README: all listed values are machine-learned estimates of what the stated method would give and should not be cited as calculations or measurements. Some random noise has been added.

The value we adopt for the ML-predicted r2SCAN best-site segregation energy (interface minus semiconductor interior) of Mg substituting for Si at the Si(110) face beneath a layer of Au (remark: an idealized interface) is about -3.1 eV.
Based on ML-predicted r2SCAN, the segregation energy (energy change on moving the dopant from inside the semiconductor to its most stable interface site) for Pt at an interstitial site at the Pt3Pb (relaxed from COD 1523554)/Si(001) interface (remark: an idealized interface) is estimated at -1.2 eV.
Within ML-predicted r2SCAN, the segregation energy (dopant energy at the best interface site minus that inside the semiconductor) for Hf5Ge3 (Mn5Si3 type) on Ge(111) with substitutional C at the interface (remark: an idealized interface) comes to -2.1 eV.
With ML-predicted r2SCAN, the segregation energy (dopant energy at the best interface site minus that inside the semiconductor) for P at a site normally held by Si at the interface that Si(111) forms with Hf5Ge3 (remark: an idealized interface) is -1.3 eV.
The ML-predicted r2SCAN value of the dopant segregation energy (best interface site relative to the semiconductor interior, negative if the interface is preferred) for an interstitial Pt atom sitting between the Mg (hcp) film and the Si(001) surface (remark: an idealized interface) is about -2.5 eV.
The ML-predicted r2SCAN prediction for the minimum segregation energy (interface minus semiconductor interior, at the most favourable site) of a single Zn interstitial at the interface between a-Zn0.7Zr0.3O1.3 and Si(001) (remark: an idealized interface; a learned potential made the glass) is about -1.07 eV.
